| crystal | space group | case | functional | remark | result |
|---|---|---|---|---|---|
| CaPtScGa2 | P4/nmm | - | ML-DFT (r2SCAN) | - | shear modulus of elasticity 29.1 GPa |
| NaCuSe2 | Pnnm | Pd_Se center | ML-DD-RSH-CAM | further charges may be stable | charge-state transition level (0/+) referenced to the VBM 0.47 eV |